Task: estimate the ML-HSE06 result for Sc(HAsO₄)(H₂AsO₄)·H₂O [P2₁/c].
Answer: predicted band gap 6.36 eV

Task: estimate the ML-HSE06 result for CaAgScTe3 [Cmcm].
Answer: predicted band gap 1.03 eV

Task: estimate the ML-HSE06 result for F₄GeNi [C2/c].
Answer: predicted band gap 4.73 eV

Q: What does ML-HSE06 give for O₆SiSn₄ [Cc]?
A: The predicted band gap is 2.31 eV.